Estimated by a model fitted to DFT

Within ML-estimated r2SCAN+rVV10, the NbTe2(20-1)/Si2N2O(100) interface (remark: this method failed a lab check: work of separation) is found to have a work of separation of 0.7 J/m².
the Ru(0001)/Sc5Ge3(0001) interface was studied in ML-estimated r2SCAN+rVV10, where its work of separation equals 3.4 J/m².